compound; symmetry; case; method; remark; result
Fr2NaAlAs2; Ibam; -; ML-r²SCAN+rVV10; -; electron effective mass 0.179 m_e
Ba₂NbWO₆; Fm3̄m; -; ML-r²SCAN+U; -; electron effective mass 0.67 m_e
YCu₃V₄O₁₂; C2/m; -; ML-r²SCAN+U; without LO-TO splitting; maximum zone-center phonon frequency (no LO-TO splitting) 731 1/cm
ScInGeO4; P2/m; -; ML-r2SCAN; -; optical dielectric constant 4.58
amorphous K74Al14Ge12 oxide; -; -; ML-r2SCAN; a learned potential made the glass; DC dielectric constant 8.9
LiZn2GaS4; I-42m; -; ML-HSE06; -; predicted energy gap 3.73 eV
ThH2-type Pt₂Si (112) covered by TiN (001); -; -; ML-r²SCAN+rVV10; this method failed a lab check; separation work 1.92 J m-2
Na₄TiTeSe₃; Pnma; V_Se; ML-DD-RSH-CAM; further charges may be stable; transition level ε(0/+1) measured from the VBM 2.23 eV
Li₂NiP₂O₇; R3̄m; -; ML-r²SCAN+U; -; hole mass 4.1 m_e
Ca₆TiO₈; Fm3̄m; -; ML-r2SCAN; -; optical dielectric constant 3.54
SrCa3Sb4S8F4; P1; -; ML-r2SCAN; -; hole mass 0.66 m_e
Ba₂Fe₂Ag₄Pt₇W; P4/mmm; -; ML-r²SCAN, quasi-harmonic to first order; -; r²SCAN orientation-averaged coefficient of linear thermal expansion at room temperature 13.0 ppm/K